Rough figures, taken from calculations and perturbed at random

approximate r2SCAN meta-GGA predicts that Si hopping between interstitial positions in orthorhombic yttrium trifluoride (+4 charge state) (remark: 1 of the search's elastic bands or relaxations gave no result, which could hide a lower path) has an E_mig along [0 1 0] of 2.12 eV.
approximate HSE06 hybrid DFT gives Be migration by the interstitial mechanism in InP (F-43m) (zinc-blende, charge +2) a three-dimensional migration energy of 1.03 eV.
approximate r2SCAN meta-GGA gives W hopping between interstitial positions in wurtzite gallium(III) nitride (+2 charge state, unpaired electrons: 2) an Em in the (0 0 1) plane of 0.8 eV.
approximate r2SCAN meta-GGA gives Fe migration by the interstitial mechanism in GeO2 (P3121) (α-quartz, charge +2, unpaired electrons: 4) an E_mig along [0 0 1] of 0.26 eV.